Wherever a method is named below, the value is a machine-learned estimate of what it would give, not a calculation or measurement. Some random noise has been added.

The surrogate r2SCAN+rVV10 film-substrate work of separation (including relaxation, with the impurity remaining on the surface where it is more stable) for the AgMg (110)/Mg-ended MgB2 (0001) (aluminium diboride structure) interface with a sheet density of 2.2e14 hydrogen atoms per cm² (remark: this method has passed no lab check, and failed one on pairs that react) is 1.8 J m-2.
Surrogate r2SCAN+rVV10 puts the relaxed film-substrate work of separation for Sb (0001) on LaPO4 (010) (monazite structure) with sulfur at 0.88 monolayer coverage where the two meet (remark: this method failed a lab check: a work of adhesion's change between two substrates) at 0.15 J m-2.
The relaxed separation energy per unit area for Nb (110) in contact with LiTaO3 (10-10) (lithium niobate structure) across an interface containing sulfur at 9.9 atoms per nm² (remark: not checked against measurements), according to surrogate r2SCAN, is about 0.11 J m-2.
Property: relaxed work of separation (cost per unit area of detaching the film, with the impurity on the more favourable face); system: the Zn (0001)/NbB (111) (CrB structure) junction incorporating sulfur at 7.3 atoms per nm² (remark: this method has passed no lab check, and failed one on pairs that react); surrogate r2SCAN+rVV10 value: 0.9 J m-2.
We consider an overlayer of Cr (110) on N-ended Ti3AlN (001) (antiperovskite structure) with 12.9 titanium atoms per square nanometre at the buried interface (remark: not checked against measurements), for which the surrogate r2SCAN relaxed separation work (lower of the values for leaving the impurity on the film or on the substrate) is 3.4 J m-2.
Using surrogate r2SCAN, we find that the relaxed work of separation (impurity left on the energetically preferred surface) for the Ba (110)-on-Sc2O3 (110) (bixbyite structure) interface carrying 10.3 fluorine atoms per square nanometre (remark: not checked against measurements) is 1.2 J m-2.
